Estimated by a model fitted to DFT

Calculations on migration of the Mn interstitial in tetragonal ZrO<sub>2</sub> (charge state +1) with ML-predicted hybrid DFT (HSE06) yield a migration barrier of 1.92 eV. With ML-predicted hybrid DFT (HSE06), we obtain for Ba on Ga's site next to a vacancy of O in InGaZnO4 (P2/m) (an ordered alloy) (remark: shallow levels aren't counted) a charge-state transition level (2+/+) under the CBM of 2.46 eV. Calculations on the Ni–Zr complex (Ni<sub>i</sub>–Zr<sub>Al</sub>) in alpha-Al<sub>2</sub>O<sub>3</sub> with ML-hybrid DFT (HSE06) yield a complex binding energy (neutral defects, isolated defects minus complex) of 0.89 eV. Calculations on interstitial Li next to interstitial vanadium (V, which isn't a vacancy) in diamond cubic Si (Fd-3m) with ML-predicted hybrid DFT (HSE06) yield a complex binding energy (Li<sub>i</sub><sup>+</sup> + vanadium<sub>i</sub><sup>0</sup> + e⁻ → (Li<sub>i</sub>-vanadium<sub>i</sub>)<sup>0</sup>, isolated defects minus complex) of 0.65 eV. Calculations on migration of the Pd interstitial in bixbyite Sc<sub>2</sub>O<sub>3</sub> (charge state +1) with ML-estimated hybrid DFT (HSE06) yield a migration barrier of 1.06 eV. With ML-hybrid DFT (HSE06), we obtain for the vacancy–B complex (V<sub>Hf</sub>–B<sub>Zr</sub>) in HfZrO<sub>4</sub> (Pc) (long-range-ordered alloy) (remark: shallow levels aren't counted) a charge-state transition level (2-/3-) under the CBM of 3.7 eV. With surrogate DFT (r2SCAN), we obtain for migration of the N interstitial in α-quartz SiO<sub>2</sub> (charge state +1) a migration barrier of 1.36 eV. Calculations on Na on Al's site next to Y on Al's site in wurtzite AlN (P63mc) with ML-predicted hybrid DFT (HSE06) yield a complex binding energy (Fermi level at the conduction band minimum, isolated defects minus complex) of 0.02 eV. Calculations on migration of the Mo interstitial in garnet Y<sub>3</sub>Al<sub>5</sub>O<sub>12</sub> (charge state +2) with ML-predicted DFT (r2SCAN) yield a migration barrier of 1.13 eV. With surrogate hybrid DFT (HSE06), we obtain for Y on Ga's site next to interstitial F in wurtzite GaN (P63mc) (remark: shallow levels aren't counted) a charge-state transition level (+/0) referenced to the VBM of 0.62 eV. With estimated hybrid DFT (HSE06), we obtain for the vacancy–As complex (V<sub>O</sub>–As<sub>O</sub>) in hexagonal La<sub>2</sub>O<sub>3</sub> a complex binding energy (As<sub>O</sub><sup>-</sup> + V<sub>O</sub><sup>0</sup> → (As<sub>O</sub>-V<sub>O</sub>)<sup>-</sup>, isolated defects minus complex) of 0.51 eV. Calculations on the Li–Ca complex (Li<sub>i</sub>–Ca<sub>Sn</sub>) in rutile SnO<sub>2</sub> with estimated hybrid DFT (HSE06) yield a complex binding energy (neutral defects, isolated defects minus complex) of 2.83 eV. Calculations on the N–Hf complex (N<sub>C</sub>–Hf<sub>Si</sub>) in 4H-SiC with surrogate hybrid DFT (HSE06) yield a complex binding energy (Hf<sub>Si</sub><sup>0</sup> + N<sub>C</sub><sup>+</sup> → (Hf<sub>Si</sub>-N<sub>C</sub>)<sup>+</sup>, isolated defects minus complex) of 0.56 eV. With ML-hybrid DFT (HSE06), we obtain for migration of the Hf interstitial in GaAs (charge state +3) a migration barrier of 1.95 eV. Calculations on the F–Sc complex (F<sub>i</sub>–Sc<sub>Zn</sub>) in ZnO with ML-estimated hybrid DFT (HSE06) (remark: shallow levels aren't counted) yield a charge-state transition level (+/0) referenced to the VBM of 0.09 eV. With ML-hybrid DFT (HSE06), we obtain for the Mn–Cl complex (Mn<sub>i</sub>–Cl<sub>i</sub>) in rutile GeO<sub>2</sub> (P4<sub>2</sub>/mnm) a complex binding energy (Cl<sub>i</sub><sup>+</sup> + Mn<sub>i</sub><sup>2+</sup> → (Cl<sub>i</sub>-Mn<sub>i</sub>)<sup>3+</sup>, isolated defects minus complex) of -0.09 eV.